Estimates for ideal, clean interfaces

crystal	method	remark	work of separation W_sep [J m-2]
Nb₂Se (001) [C2/m]/YNi₂ (110) [Fd-3m] junction	estimated r²SCAN+rVV10	-	2.48
Ti (0001) on top of LiTaO₃ (10−10)	estimated r²SCAN+rVV10	this method failed a lab check: a work of adhesion's change between two substrates	2.76
Os (0001) [P6₃/mmc]/Ir₃Si (101) [I4/mcm] junction	estimated r²SCAN+rVV10	-	5.57
AcH₂ (111) [Fm-3m]/NbPd₃ (101) [I4/mmm] junction	estimated r²SCAN+rVV10	-	2.72
ScGe (010) [Cmcm]/V₃B₄ (001) [Immm] junction	estimated r²SCAN+rVV10	-	3.08
P4/nmm CaHI(001) on I4/mcm KInTe2(211)	estimated r²SCAN+rVV10	-	0.19
Li (110) on top of MgB-terminated MgB₂ (10−14)	estimated r²SCAN+rVV10	this method has passed no lab check, and failed one on pairs that react	2.02
GaSe (0001) [P6₃/mmc]/Ca₄Bi₂O (001) [I4/mmm] junction	estimated r²SCAN+rVV10	-	0.32